Surrogate-model predictions

When cubic Mo3Ge(110)/monoclinic TaAs2(20-1) is calculated with ML-estimated r²SCAN+rVV10, the work of separation is 3.41 J/m². When cubic HoRh(110)/cubic YPtSb(110) is calculated with ML-estimated r²SCAN+rVV10 (remark: this method failed a lab check: work of separation), the work of separation is 2.63 J/m². When P63/mmc Mg(0001) on P4/mbm Nb3B2(100) is calculated with ML-estimated r²SCAN+rVV10, the work of separation is 2.37 J/m². When cubic Nb3Ge(100)/tetragonal TaNi2(001) is calculated with ML-estimated r²SCAN+rVV10, the work of separation is 4.5 J/m². When P63/mmc Be(0001) on Fm-3m Au(100) is calculated with ML-estimated r²SCAN+rVV10, the work of separation is 3.01 J/m². We ran ML-estimated r²SCAN+rVV10 on cubic AgCl(110)/orthorhombic OsAs2(010) and found that its work of separation is 1.21 J/m². When the TiC(001) (rock salt type)–Pb(001) interface is calculated with ML-estimated r²SCAN+rVV10 (remark: this method has passed no lab check, and failed one on pairs that react), the work of separation is 1.03 J/m². When hexagonal Pd2Ge(11-21)/monoclinic HgCdO2(010) is calculated with ML-estimated r²SCAN+rVV10 (remark: this method failed a lab check: work of separation), the work of separation is 1.37 J/m². When tetragonal TaO2(100)/hexagonal Pd2Si(11-21) is calculated with ML-estimated r²SCAN+rVV10, the work of separation is 1.3 J/m². We ran ML-estimated r²SCAN+rVV10 on Fd-3m MgCu2(100) on R3m Sb2TeSe2(0001) (remark: this method failed a lab check: work of separation) and found that its work of separation is 1.45 J/m². When W(110) [Im-3m]/orthorhombic Fe3Al2Si4(021) is calculated with ML-estimated r²SCAN+rVV10, the work of separation is 4.73 J/m². We ran ML-estimated r²SCAN+rVV10 on cubic Ir3Ge7(110)/cubic TiCoSb(110) (remark: this method failed a lab check: work of separation) and found that its work of separation is 3.01 J/m². When trigonal Ta2N(11-2-1)/orthorhombic WTe2(001) is calculated with ML-estimated r²SCAN+rVV10, the work of separation is 1.22 J/m². We ran ML-estimated r²SCAN+rVV10 on cubic Cr(110)/tetragonal TaNi2(112) and found that its work of separation is 4.46 J/m². When P2/c InTaO4(010) on I4/mmm Ba2ZnN2(110) is calculated with ML-estimated r²SCAN+rVV10, the work of separation is 1.71 J/m². When rhombohedral Pd20Te7(01-12)/cubic Pt(100) is calculated with ML-estimated r²SCAN+rVV10, the work of separation is 3.1 J/m². When monoclinic NbTe2(20-1)/cubic K2SiF6(111) is calculated with ML-estimated r²SCAN+rVV10 (remark: this method failed a lab check: work of separation), the work of separation is 0.2 J/m². When cubic Mo3Si(111)/cubic RhSi(111) is calculated with ML-estimated r²SCAN+rVV10, the work of separation is 5.09 J/m². When hexagonal NbN(10-10)/trigonal Co2AlSi2(01-11) is calculated with ML-estimated r²SCAN+rVV10, the work of separation is 2.17 J/m². We ran ML-estimated r²SCAN+rVV10 on cubic Fe(110)/tetragonal Y2BiO2(103) and found that its work of separation is 2.21 J/m². We ran ML-estimated r²SCAN+rVV10 on orthorhombic Ru2Si(001)/rhombohedral RbHoSe2(10-11) (remark: this method failed a lab check: work of separation) and found that its work of separation is 1.09 J/m². We ran ML-estimated r²SCAN+rVV10 on the Nb2O5(100) (B-type pentoxide type)–Ti(0001) interface (remark: this method failed a lab check: a work of adhesion's change between two substrates) and found that its work of separation is 4.3 J/m². When monoclinic Ga2O3(100)/orthorhombic Li2PdO2(001) is calculated with ML-estimated r²SCAN+rVV10, the work of separation is 1.09 J/m². We ran ML-estimated r²SCAN+rVV10 on hexagonal Ti2GaN(10-11)/orthorhombic AlGaN2(010) [wurtzite (10-10)] (remark: this method failed a lab check: work of separation) and found that its work of separation is 2.23 J/m².